Estimated by a model fitted to DFT

crystal & theory & remark & work of separation W_sep [J m-2] \\
\hline
Mo(110) bonded to B-terminated ScB₂(112̄1) & surrogate r2SCAN+rVV10 & this method has passed no lab check, and failed one on pairs that react & 4.9 \\
Pmmn TaNi₃(010)/P6₃/mmc TiSe(101̄0) interface & surrogate r2SCAN+rVV10 & - & 3.03 \\
Im3̄m Ta(100)/Fm3̄m NaCl(110) interface & surrogate r2SCAN+rVV10 & this method failed a lab check: work of separation & 0.77 \\
Cmcm BaZnOS(001) on Pnnm InS(010) & surrogate r2SCAN+rVV10 & - & 0.82 \\
Fm3̄m Rh₂P(111)/I4/mmm Ba₂HfS₄(001) interface & surrogate r2SCAN+rVV10 & this method failed a lab check: work of separation & 1.09 \\
P6₃/mmc V₂AlC(0001)/F4̄3m GaSb(100) interface & surrogate r2SCAN+rVV10 & this method failed a lab check: work of separation & 2.97 \\
Cmcm HfGe₂(001)/I4₁/a CaMoO₄(001) interface & surrogate r2SCAN+rVV10 & this method failed a lab check: work of separation & 1.03 \\
Pm3̄m HoHg(110)/I4/mmm BaO₂(110) interface & surrogate r2SCAN+rVV10 & this method failed a lab check: work of separation & 2.75 \\
P63/mmc Ru(0001) on Pmn21 Cu2ZnSiS4(010) & surrogate r2SCAN+rVV10 & this method failed a lab check: work of separation & 1.67 \\
Pm3̄m PrHg(110)/Cmc2₁ MoP₂(021) interface & surrogate r2SCAN+rVV10 & - & 2.26 \\
P3̄m1 La₂O₂S(011̄1)/Cmc2₁ Cs₂Se₃(010) interface & surrogate r2SCAN+rVV10 & - & 0.35 \\
Pm-3m YAg(110) on Pnma YScO3(110) & surrogate r2SCAN+rVV10 & this method failed a lab check: work of separation & 1.75 \\